Machine-learning estimates, not calculations

P-6m2 MoC(10-10) on I4/mmm K2MgH4(001) by ML-predicted r2SCAN+rVV10 (remark: this method failed a lab check: work of separation) -> W_sep 0.7 J/m²
film of LaCd(100) on CuAu(001) by ML-predicted r2SCAN+rVV10 -> W_sep 3.1 J/m²
film of Mo(111) on ThNi₂(10-10) by ML-predicted r2SCAN+rVV10 -> W_sep 4.9 J/m²
film of TaN(10-10) (P-62m) on ThN(100) by ML-predicted r2SCAN+rVV10 -> W_sep 3.1 J/m²
Ni(111) on ZnO(10−10) (wurtzite structure) by ML-predicted r2SCAN+rVV10 (remark: this method failed a lab check: a work of adhesion's change between two substrates) -> W_sep 2 J/m²
film of MnTe(0001) on Ba₂HfS₄(110) by ML-predicted r2SCAN+rVV10 -> W_sep 0.7 J/m²
film of BaSnO₃(100) on BaWO₄(001) by ML-predicted r2SCAN+rVV10 -> W_sep 1.1 J/m²
Ta(110)–B-terminated TaB₂(0001) interface by ML-predicted r2SCAN+rVV10 (remark: this method has passed no lab check, and failed one on pairs that react) -> W_sep 6.3 J/m²
film of TaS₃(10-1) on Sn(101) by ML-predicted r2SCAN+rVV10 -> W_sep 0.4 J/m²
film of Au(100) on BaSnF₆(10-10) by ML-predicted r2SCAN+rVV10 (remark: this method failed a lab check: work of separation) -> W_sep 0.3 J/m²
P6222 NbGe2(10-10) on I4/mmm Pa(101) by ML-predicted r2SCAN+rVV10 -> W_sep 3.5 J/m²
film of XeIF₇(001) on ZnSnF₆(01-12) by ML-predicted r2SCAN+rVV10 -> W_sep 0.2 J/m²
Fm-3m Al(110) on Fm-3m PtSn2(111) by ML-predicted r2SCAN+rVV10 -> W_sep 1.5 J/m²
film of CuAu(001) on CsPbCl₃(100) by ML-predicted r2SCAN+rVV10 (remark: this method failed a lab check: work of separation) -> W_sep 0.8 J/m²
film of TaRu(101) on ZrMo₂(110) by ML-predicted r2SCAN+rVV10 -> W_sep 4.9 J/m²
film of Cu₆Sn₅(001) on KLaO₂(10-14) by ML-predicted r2SCAN+rVV10 (remark: this method failed a lab check: work of separation) -> W_sep 0.9 J/m²
film of ZrPtGe(100) on YSb(100) by ML-predicted r2SCAN+rVV10 -> W_sep 1.9 J/m²
Fd-3m C(111) on F-43m ScPtSb(110) by ML-predicted r2SCAN+rVV10 -> W_sep 3.4 J/m²
P21/m Nb2Se3(10-1) on P42/nmc HfO2(100) by ML-predicted r2SCAN+rVV10 (remark: this method failed a lab check: work of separation) -> W_sep 0.8 J/m²
film of BaNiO₃(11-20) on CdAs₂O₆(10-10) by ML-predicted r2SCAN+rVV10 -> W_sep 1.2 J/m²
film of BaNbO₃(111) on NbC(100) by ML-predicted r2SCAN+rVV10 -> W_sep 2.1 J/m²
film of Ni₃Ge(111) on TbZn(100) by ML-predicted r2SCAN+rVV10 -> W_sep 3.4 J/m²
film of CuSbS₂(001) on MoO₃(100) by ML-predicted r2SCAN+rVV10 -> W_sep 0.4 J/m²
Pm-3m TmTl(111) on I41/amd Sn(101) by ML-predicted r2SCAN+rVV10 -> W_sep 1.9 J/m²